Machine-learning estimates, not calculations

* Au(100)/Rb2TeCl6(100) stack: ML-estimated r2SCAN+rVV10 (remark: this method failed a lab check: work of separation) work of separation 0.27 J/m²
* YbSi2(11-20)/Pd7Se4(010) stack: ML-estimated r2SCAN+rVV10 work of separation 2.68 J/m²